Machine-learning estimates, not calculations

Calculations on a film of orthorhombic HfGeTe4 (010) on cubic ZnS (100) with surrogate r2SCAN+rVV10 yield a work of separation of 0.26 J/m².

With surrogate r2SCAN+rVV10, we obtain for a film of cubic Cs2SnCl6 (111) on rhombohedral Bi2GeTe4 (0001) a work of separation of 0.21 J/m².

With surrogate r2SCAN+rVV10, we obtain for a film of cubic LaPb3 (111) on hexagonal ScAl3C3 (0001) (remark: this method failed a lab check: work of separation) a work of separation of 1.64 J/m².

With surrogate r2SCAN+rVV10, we obtain for a film of hexagonal Sc5Ge3 (10-10) on cubic PtAl (100) a work of separation of 3.2 J/m².

Calculations on a film of orthorhombic Ru5Si3 (010) on cubic antiperovskite K3OI (100) with surrogate r2SCAN+rVV10 (remark: this method failed a lab check: work of separation) yield a work of separation of 1.53 J/m².

With surrogate r2SCAN+rVV10, we obtain for P63/mmc Os(10-11) on P63/mcm Zr5Ge3(10-10) a work of separation of 5.11 J/m².

With surrogate r2SCAN+rVV10, we obtain for a film of tetragonal TiGa3 (112) on scheelite-type CaZnF4 (001) (remark: this method failed a lab check: work of separation) a work of separation of 0.88 J/m².

With surrogate r2SCAN+rVV10, we obtain for a film of cubic Laves phase YRh2 (111) on monoclinic Te2O5 (100) (remark: this method failed a lab check: work of separation) a work of separation of 4.49 J/m².

With surrogate r2SCAN+rVV10, we obtain for I41md TaP(103) on P63/mcm Zr5Al3C(10-11) a work of separation of 3.19 J/m².

With surrogate r2SCAN+rVV10, we obtain for a film of ε-Ni3N (11-21) on trigonal CaMg2N2 (0001) (remark: this method failed a lab check: work of separation) a work of separation of 1.56 J/m².

Calculations on Cmcm TaB(010) on P-1 HfZrO4(001) [baddeleyite (001)] with surrogate r2SCAN+rVV10 (remark: this method failed a lab check: work of separation) yield a work of separation of 2.92 J/m².

With surrogate r2SCAN+rVV10, we obtain for Fm-3m Au(111) on P63/mmc V2AlC(0001) a work of separation of 4.35 J/m².